A fitted model's guesses for materials that may not exist (not calculations).

Compound; Symmetry; Functional; Remark; Result
Y₃Zr deposited on a-HfO₂; -; ML-r2SCAN; a learned potential made the glass; work of separation W_sep without relaxation 3.88 J/m^2
C₁₂H₁₃Cl₃N₄O; P1̄; ML-r2SCAN; -; α_V/3 at 300 K 22.6 ppm/K